ML-r²SCAN+rVV10 predicts that non-crystalline As₄₅Si₁₆Se₂₅Te₁₄ (remark: a learned potential made the glass) has a ΔE_f of -0.05 eV atom⁻¹.
ML-DFT (r2SCAN) gives a (101̄2)-oriented surface of BiSnTaO₆ (bismuth tin tantalum oxide) (space group P3̄1c, no. 163) (from the bulk band edges) an ionization potential (IP) of 6.56 eV.
an ML model of a dielectric-dependent hybrid + spin-orbit coupling gives CaHfO₃/Y₀.₅Bi₀.₅ScO₃, strained to PbZr₀.₂₅Sn₀.₇₅O₃ (001) (remark: this method failed a lab check) a conduction-band offset (Y₀.₅Bi₀.₅ScO₃ minus CaHfO₃) of -1.30 eV.
ML-DFT (r2SCAN) gives Sc₂AlB₂ (scandium aluminum boride) (space group P6̄m2, no. 187) an electrical resistivity at 300 K of 19.7 μΩ·cm.
ML-r²SCAN+rVV10 predicts that the (20-1) surface of Na2BeIn2Ge2Se5 (space group C2/c) has an ionization potential (IP) of 4.29 eV.
ML-DFT (r2SCAN) gives a dilute solid solution of gallium in face-centered cubic Pt a solution energy referenced to the solute's elemental chemical potential of -1.84 eV.
ML-hybrid DFT (HSE06) predicts that an O-on-F antisite defect in ErOF (space group P2₁/c, no. 14) (remark: further charges may be stable; 4f levels left out) has a charge-state transition level (0/-) referenced to the VBM of 1.27 eV.
ML-r²SCAN+rVV10 with HSE06 band edges predicts that a CaAg(010)/ScAl₃C₃(0001) Schottky contact (remark: this method failed a lab check) has an electron Schottky barrier of 0.36 eV.
ML-r²SCAN+rVV10 gives the interface between Pb(001) and N-terminated tungsten carbide-type TaN(0001) (remark: this method failed a lab check) a W_sep of 1.66 J m-2.
ML-r²SCAN+rVV10 predicts that a film of PrHg(110) on AgAlO₂(101̄0) (remark: this method failed a lab check) has a W_sep of 1.90 J m-2.
ML-r²SCAN+U gives a (11̄0)-oriented surface of Ba₂Pb₂SbCo₈V₇O₃₂ (space group P1, no. 1) a surface formation energy of 0.67 J m-2.
ML-r²SCAN+rVV10 gives CdIn₃₁P₃₁Te (space group R3m, no. 160) a predicted band-gap energy of 0.97 eV.
ML-r²SCAN with HSE06 band edges gives a Ga monovacancy in GaAl₃Si₂Se₂ (space group P4̄m2, no. 115) (growth conditions most conducive to defect formation) (remark: further charges may be stable) a formation energy with the Fermi level at midgap of 2.59 eV.
ML-DFT (r2SCAN) gives GaN(0001) with an YPt₃ overlayer a specific interface energy γ_i of 1.03 J m-2.
ML-DFT (r2SCAN) predicts that a neutral C monovacancy in Mg₃PtC₂ (magnesium platinum carbide) (space group P6₃/mmc, no. 194) (in the carbon-rich limit) has a ΔE_f of 0.83 eV.
ML-DFT (r2SCAN) gives SiO₂ covered by crystalline TaYN₂ (remark: a learned potential made the glass) a work of separation with slabs frozen at the interface geometry of 1.46 J m-2.
ML-r²SCAN+rVV10 with HSE06 band edges predicts that ZrSe₃ monolayer supported on TiN(110) (remark: this method failed a lab check) has an electron Schottky barrier of 0.30 eV.
ML-DFT (r2SCAN) gives Si and Al on each other's sites in Al4Si2C5 (space group R-3m) (charge: 0) a close anti-site pair energy of -0.32 eV.
ML-DFT (r2SCAN) gives an amorphous SiO₂/HfO₂ stack with an oxide layer whose cations are 75% germanium and 25% protactinium (remark: a learned potential made the glass; this method failed a lab check; the HfO2 is largely crystalline) a V_th shift of -0.129 V.
ML-r²SCAN+rVV10 gives the interface between Ag(001) and La₂SiO₅(1̄01) (remark: this method failed a lab check) a W_sep of 0.73 J m-2.
ML-DFT (r2SCAN) gives the interchange of one Cr atom and one V atom in V₃Cr₄ReTe₃O₂₂ (space group P6̄, no. 174) (charge: 0) a close anti-site pair energy of 1.09 eV.
ML-r²SCAN+rVV10 gives a film of Pt(111) on NbC(100) (remark: this method failed a lab check) a W_sep of 3.22 J m-2.
ML-DFT (r2SCAN) gives ZrO₂ covered by crystalline HfMo (remark: a learned potential made the glass) a work of separation with slabs frozen at the interface geometry of 4.16 J m-2.
ML-DFT (r2SCAN) gives a neutral As monovacancy in CsHfAsS (space group P2₁/m, no. 11) (in the arsenic-rich limit) a ΔE_f of 2.91 eV.
ML-r²SCAN+U predicts that NiGaF₅ (nickel gallium fluoride) (space group Pnna, no. 52) (remark: without LO-TO splitting) has a top zone-centre optical mode of 640 1/cm.
an ML model of a learned potential predicts that non-crystalline As₂₃Te₇₇ has a mass density (ρ) of 5.65 g/cc.
ML-r²SCAN+rVV10 predicts that Cu2Tl2GeO4 (space group Fmm2) has a static dielectric constant of 20.0.
ML-DFT (r2SCAN) gives CaCuSb₂O₇ (space group P2₁, no. 4) (temperature: 300 K) a lattice thermal conductivity κ_pure of isotopically pure material of 4.0 W m-1 K-1.
ML-DFT (r2SCAN) gives Ga₂AsSb(001) with a V overlayer a specific interface energy γ_i of 0.36 J m-2.
ML-DFT (r2SCAN) gives Sm₂Te₄O₁₁ (space group C2/c, no. 15) a bulk modulus B of 57 GPa.
ML-r²SCAN+rVV10 with HSE06 band edges gives P4/nmm PrOI(001) on I-42m Ag2BaGeS4(001) (remark: 4f levels left out) a valence-band offset (PrOI minus Ag₂BaGeS₄) of -1.61 eV.
ML-r²SCAN+rVV10 gives non-crystalline W₃₂Zr₅Sb₄Te₅₉ (remark: a learned potential made the glass) a mass density (ρ) of 8.00 g/cc.